{"compound": "Zn13Ga2O16", "space_group": "I4/mmm", "system": "interstitial N", "method": "an ML model of the study of a defect (r2SCAN+rVV10, against HSE06's band edges)", "remark": "further charges may be stable", "defect's formation energy in mid-gap, under the growth that favours it [eV]": 5.2}
{"compound": "K2LiInAs2", "space_group": "Cmce", "system": "Ba substituting for K, growth conditions giving the lowest defect formation energy", "method": "ML-r2SCAN+rVV10 with HSE06 band edges", "remark": "further charges may be stable", "formation energy with Fermi level in mid gap [eV]": 0.1}
{"compound": "Cu2Al2Se3S", "space_group": "C2", "system": "F substituting for Se, growth conditions giving the lowest defect formation energy", "method": "ML-r2SCAN with HSE06 band edges", "remark": "further charges may be stable", "formation energy with Fermi level in mid gap [eV]": 2.2}
{"compound": "Sr2SnO4", "space_group": "Pbam", "system": "Sr on Sn's site, in the growth that favours it most", "method": "ML-r2SCAN with HSE06 band edges", "remark": "further charges may be stable", "formation energy with Fermi level in mid gap [eV]": 2.1}
{"compound": "BaHf2O5", "space_group": "C2/m", "system": "Nb on Hf's site, in the growth that favours it most", "method": "ML-r2SCAN with HSE06 band edges", "remark": "further charges may be stable", "formation energy with Fermi level in mid gap [eV]": 0.0}
{"compound": "Be2BaMoO6", "space_group": "P21/c", "system": "Mo on Ba's site, in the growth that favours it most", "method": "ML-r2SCAN with HSE06 band edges", "remark": "further charges may be stable", "formation energy with Fermi level in mid gap [eV]": 0.1}
{"compound": "strontium hafnate", "space_group": "I4/mcm", "system": "interstitial Sb", "method": "an ML model of the study of a defect (r2SCAN, against HSE06's band edges)", "remark": "further charges may be stable", "defect's formation energy in mid-gap, under the growth that favours it [eV]": 5.7}
{"compound": "HfO2", "space_group": "P21/c", "system": "interstitial H", "method": "an ML model of the study of a defect (r2SCAN, against HSE06's band edges)", "remark": "further charges may be stable", "defect's formation energy in mid-gap, under the growth that favours it [eV]": 1.1}
{"compound": "CuCdGaS3", "space_group": "Cm", "system": "F on S's site, in the growth that favours it most", "method": "ML-r2SCAN with HSE06 band edges", "remark": "further charges may be stable", "formation energy with Fermi level in mid gap [eV]": 1.1}
{"compound": "ScSbSe3", "space_group": "R3m", "system": "F substituting for Se, growth conditions giving the lowest defect formation energy", "method": "ML-r2SCAN+rVV10 with HSE06 band edges", "remark": "further charges may be stable", "formation energy with Fermi level in mid gap [eV]": 1.3}
{"compound": "ordered Mg0.5Cd0.5S", "space_group": "Pmc2_1", "system": "vacancy on the S sublattice, growth conditions giving the lowest defect formation energy", "method": "ML-r2SCAN with HSE06 band edges", "remark": "further charges may be stable", "formation energy with Fermi level in mid gap [eV]": 1.7}
{"compound": "Cu2CdGeTe2S2", "space_group": "C2", "system": "Sb substituting for Ge, growth conditions giving the lowest defect formation energy", "method": "ML-r2SCAN with HSE06 band edges", "remark": "further charges may be stable", "formation energy with Fermi level in mid gap [eV]": 1.1}
{"compound": "tungsten diselenide", "space_group": "P6_3/mmc", "system": "Re substituting for W, growth conditions giving the lowest defect formation energy", "method": "ML-r2SCAN+rVV10 with HSE06 band edges", "remark": "further charges may be stable", "formation energy with Fermi level in mid gap [eV]": 0.8}
{"compound": "BaMgCdSb2", "space_group": "Pnma", "system": "K substituting for Ba, growth conditions giving the lowest defect formation energy", "method": "ML-r2SCAN+rVV10 with HSE06 band edges", "remark": "further charges may be stable", "formation energy with Fermi level in mid gap [eV]": -0.1}
{"compound": "In7Ge4BiTe16", "space_group": "C2/m", "system": "Te self-interstitial, growth conditions giving the lowest defect formation energy", "method": "ML-r2SCAN+rVV10 with HSE06 band edges", "remark": "further charges may be stable", "formation energy with Fermi level in mid gap [eV]": 1.2}
{"compound": "ordered Hg0.125Cd0.875Te", "space_group": "F-43m", "system": "interstitial H, growth conditions giving the lowest defect formation energy", "method": "ML-r2SCAN+rVV10 with HSE06 band edges", "remark": "further charges may be stable", "formation energy with Fermi level in mid gap [eV]": 1.7}
{"compound": "LiBeP", "space_group": "P4/nmm", "system": "Cr substituting for Li, growth conditions giving the lowest defect formation energy", "method": "ML-r2SCAN with HSE06 band edges", "remark": "further charges may be stable", "formation energy with Fermi level in mid gap [eV]": 1.1}
{"compound": "Ta3O6N", "space_group": "Cm", "system": "N self-interstitial, growth conditions giving the lowest defect formation energy", "method": "ML-r2SCAN with HSE06 band edges", "remark": "further charges may be stable", "formation energy with Fermi level in mid gap [eV]": 3.1}
{"compound": "TaIrCuAl", "space_group": "F-43m", "system": "vacancy on the Ta sublattice, growth conditions giving the lowest defect formation energy", "method": "ML-r2SCAN with HSE06 band edges", "remark": "further charges may be stable", "formation energy with Fermi level in mid gap [eV]": 1.3}
{"compound": "GaY3N4", "space_group": "Pmn2_1", "system": "vacancy on the Ga sublattice, growth conditions giving the lowest defect formation energy", "method": "ML-r2SCAN with HSE06 band edges", "remark": "further charges may be stable", "formation energy with Fermi level in mid gap [eV]": 4.7}
{"compound": "Sr3SbN", "space_group": "Pm-3m", "system": "interstitial H", "method": "an ML model of the study of a defect (r2SCAN, against HSE06's band edges)", "remark": "further charges may be stable", "defect's formation energy in mid-gap, under the growth that favours it [eV]": 0.1}
{"compound": "barium imide", "space_group": "Pnma", "system": "K substituting for Ba, growth conditions giving the lowest defect formation energy", "method": "ML-r2SCAN with HSE06 band edges", "remark": "further charges may be stable", "formation energy with Fermi level in mid gap [eV]": 0.6}
{"compound": "CaLaAgTe3", "space_group": "P2_1/m", "system": "vanadium substituting for Ca, growth conditions giving the lowest defect formation energy", "method": "ML-r2SCAN+rVV10 with HSE06 band edges", "remark": "further charges may be stable", "formation energy with Fermi level in mid gap [eV]": 0.7}
{"compound": "Hf2ON2", "space_group": "P1", "system": "V on Hf's site, in the growth that favours it most", "method": "ML-r2SCAN with HSE06 band edges", "remark": "further charges may be stable", "formation energy with Fermi level in mid gap [eV]": 2.0}
{"compound": "MgAs4", "space_group": "P4_12_12", "system": "S substituting for As, growth conditions giving the lowest defect formation energy", "method": "ML-r2SCAN with HSE06 band edges", "remark": "further charges may be stable", "formation energy with Fermi level in mid gap [eV]": 1.7}
{"compound": "M-LiTa3O8", "system": "N substituting for O, growth conditions giving the lowest defect formation energy", "method": "ML-r2SCAN with HSE06 band edges", "remark": "further charges may be stable", "formation energy with Fermi level in mid gap [eV]": 1.9}
{"compound": "SrCo2O3", "space_group": "Immm", "system": "antisite Sr on the Co sublattice, growth conditions giving the lowest defect formation energy", "method": "ML-r2SCAN with HSE06 band edges", "remark": "further charges may be stable", "formation energy with Fermi level in mid gap [eV]": 2.6}
{"compound": "YZrAsS5", "space_group": "P-1", "system": "S on Y's site, in the growth that favours it most", "method": "ML-r2SCAN+rVV10 with HSE06 band edges", "remark": "further charges may be stable", "formation energy with Fermi level in mid gap [eV]": 1.3}
{"compound": "Be2Si2AsP3", "space_group": "C2", "system": "interstitial H, growth conditions giving the lowest defect formation energy", "method": "ML-r2SCAN with HSE06 band edges", "remark": "further charges may be stable", "formation energy with Fermi level in mid gap [eV]": 1.9}
{"compound": "MgHg2S3", "space_group": "Imm2", "system": "interstitial Ni", "method": "an ML model of the study of a defect (r2SCAN+rVV10, against HSE06's band edges, with one trapped carrier's self-interaction removed)", "remark": "further charges may be stable", "defect's formation energy in mid-gap, under the growth that favours it [eV]": 1.0}
{"compound": "MgIn2Se4", "space_group": "R-3m", "system": "interstitial Se, in the growth that favours it most", "method": "ML-r2SCAN+rVV10 with HSE06 band edges", "remark": "further charges may be stable", "formation energy with Fermi level in mid gap [eV]": 1.4}
{"compound": "TmCu3I3Cl3", "space_group": "P-31m", "system": "interstitial H", "method": "an ML model of the study of a defect (r2SCAN+rVV10, against HSE06's band edges)", "remark": "further charges may be stable", "defect's formation energy in mid-gap, under the growth that favours it [eV]": 1.2}